Machine-learning estimates, not calculations

A missing O atom adjacent to the Ni interstitial in hexagonal La₂O₃ was studied in ML-hybrid DFT (HSE06) (remark: shallow levels aren't counted), where its (+3/+4) level relative to the valence band maximum equals 1.91 eV.
Within estimated hybrid DFT (HSE06), Ba incorporated on the Hf sublattice adjacent to Sn incorporated on the Hf sublattice in zircon-type HfSiO₄ (remark: shallow levels aren't counted) is found to have an acceptor ionization energy (−1/0) of 1.54 eV.
P incorporated on the Hf sublattice adjacent to the Fe interstitial in monoclinic HfO₂ [No. 14] was studied in estimated hybrid DFT (HSE06) (remark: shallow levels aren't counted), where its (0/+1) level relative to the valence band maximum equals 3.83 eV.
La incorporated on the Al sublattice adjacent to S incorporated on the N sublattice in AlN was studied in estimated hybrid DFT (HSE06) (remark: shallow levels aren't counted), where its (0/+1) level relative to the valence band maximum equals 5.11 eV.
Within estimated hybrid DFT (HSE06), Be incorporated on the Zr sublattice adjacent to La incorporated on the Si sublattice in zircon-type ZrSiO₄ (remark: shallow levels aren't counted) is found to have a (−2/−1) level relative to the valence band maximum of 1.95 eV.
Within surrogate hybrid DFT (HSE06), F on O's site next to interstitial vanadium (V, which isn't a vacancy) in alpha-Al2O3 [R-3c] (remark: shallow levels aren't counted) is found to have a (0/+1) level relative to the valence band maximum of 6.3 eV.
Within ML-predicted hybrid DFT (HSE06), interstitial H next to interstitial Mn in β-Ga2O3 [C2/m] (remark: shallow levels aren't counted) is found to have a (+1/+2) level relative to the valence band maximum of 3.24 eV.
In incorporated on the Y sublattice adjacent to Mg incorporated on the Y sublattice in cubic Y₂O₃ was studied in surrogate hybrid DFT (HSE06) (remark: shallow levels aren't counted), where its acceptor ionization energy (−1/0) equals 1.04 eV.